Estimates for ideal, clean interfaces

L12 NbRh3(100)/hexagonal Hf2S(0001) junction
functional: surrogate r2SCAN+rVV10
work of separation: 5.4 J/m^2

trigonal Ti3O(0001)/orthorhombic Ca3VN3(010) junction
functional: surrogate r2SCAN+rVV10
remark: this method failed a lab check: work of separation
work of separation: 1.9 J/m^2

tetragonal TiAlN2(110) [rock salt (100)]/cubic LaMg2(110) junction
functional: surrogate r2SCAN+rVV10
work of separation: 1.4 J/m^2

P63/mmc Er(10-11) on Immm RbO(011)
functional: surrogate r2SCAN+rVV10
remark: this method failed a lab check: work of separation
work of separation: 0.6 J/m^2